# Properties predicted by machine learning for known or invented materials (not first-principles results)

With ML-r²SCAN, we obtain for ScO2 [No. 2] an effective mass of holes of 2.9 m_e. Calculations on MgLiP4 [No. 1] with ML-HSE06 with spin-orbit coupling where it matters, averaged at 300 K, over all directions yield an average hole effective mass (HSE06) of 0.9 m_e. With ML-r2SCAN+U, we obtain for NiCo3V4O16 [No. 6] an effective mass of holes of 5 m_e. With ML-r2SCAN+rVV10, we obtain for NpBr4F [No. 87] an effective mass of holes of 5 m_e. With ML-r²SCAN, we obtain for GdYbRb2Cs4F12 [No. 73] an effective mass of holes of 37 m_e. With ML-r2SCAN+U, we obtain for Al2CrVO6 [R3] an effective mass of holes of 9 m_e. Calculations on Lu2ZrO5 [P21/c] with ML-r2SCAN+rVV10, averaged at 300 K yield an avg. mh* of 3.2 m_e. Calculations on FrPdTeO6 [P1] with ML-r²SCAN yield an effective mass of holes of 9 m_e. Calculations on InMnKBr4 [No. 11] with ML-r2SCAN+U+rVV10 yield an effective mass of holes of 1.7 m_e. With ML-r²SCAN, we obtain for NiGeF6 [No. 148] an effective mass of holes of 22 m_e. With ML-r²SCAN, we obtain for VMg3As4Se10 [No. 2] an effective mass of holes of 7 m_e. With ML-r2SCAN+rVV10, we obtain for BiGaO5C [No. 2] an effective mass of holes of 2.3 m_e. With ML-r²SCAN, we obtain for NaAcS2O8 [No. 2] an effective mass of holes of 7 m_e. With ML-r2SCAN+rVV10, we obtain for InIrH6 [No. 5] an effective mass of holes of 0.8 m_e. Calculations on Sr2Si5N8 [Cc] with ML-r2SCAN, averaged at 300 K, over all directions yield an avg. mh* of 2.4 m_e. With ML-r²SCAN, we obtain for Ca3Sc2(PO4)4 [P21/c] an effective mass of holes of 12 m_e.